β-Al$_{0.75}$In$_{0.5}$Ga$_{0.75}$O$_3$/β-(In$_x$Ga$_{1-x}$)$_2$O$_3$ (x = 0.125) heterojunction on β-Al$_{1.25}$In$_{0.5}$Ga$_{0.25}$O$_3$(010) by an ML model of a dielectric-dependent hybrid + spin-orbit coupling (remark: this method failed a lab check) → valence band offset E$_v$(β-Al$_{0.75}$In$_{0.5}$Ga$_{0.75}$O$_3$) − E$_v$(β-In$_{0.25}$Ga$_{1.75}$O$_3$) 0.07 eV
In$_x$Ga$_{1-x}$As (x = 0.625)/Al$_{0.625}$Ga$_{0.375}$As$_{0.4375}$Sb$_{0.5625}$ heterojunction on InP(001) by ML-HSE06 + spin-orbit coupling (remark: this method failed a lab check) → conduction band offset E$_c$(Al$_{0.625}$Ga$_{0.375}$As$_{0.4375}$Sb$_{0.5625}$) − E$_c$(In$_{0.625}$Ga$_{0.375}$As) 1.12 eV
non-crystalline Ge$_{33}$S$_{27}$Te$_{40}$ by ML-r2SCAN+rVV10 (remark: a learned potential made the glass) → dens. 4.49 g/cm3
As3 Hf2 Ni11 Sm1 Sr1 (space group No. 160) by ML-DFT-r2SCAN → plasma energy 2.12 eV
Fe2 N4 Sn1 Zn1 (space group No. 166) by ML-DFT-r2SCAN → ΔE$_f$ 0.03 eV per atom
Cs1 Na1 Pd1 Te2 (space group No. 44) by ML-DFT-HSE06 → estimated electronic band gap 1.26 eV
Mo (space group Im-3m), dilute Sn solute by ML-DFT-r2SCAN → enthalpy of solution from the pure element 0.58 eV
Ca$_{16}$B$_7$As$_{14}$H$_9$CN$_2$ (space group No. 1) by ML-DFT-r2SCAN → estimated electronic band gap 1.03 eV